Estimates from a network trained on simulations for real and hypothetical materials

We ran ML-DFT (r2SCAN) on the (010) surface of Fe2Ni6Pd3Rh6 (Immm) and found that its E_surf is 2.1 J m⁻². When a (10-11)-oriented surface of hexagonal Ta2S4N (P63/mmc) is calculated with ML-DFT (r2SCAN), the E_surf is 0.2 J m⁻².